Surrogate-model predictions

zinc-blende AlAs, F on As's site next to interstitial Cl | estimated HSE06 | binding energy (positive if they attract) (F_As(+2) + Cl_i(+1) → F_As–Cl_i(+3)) 0.22 eV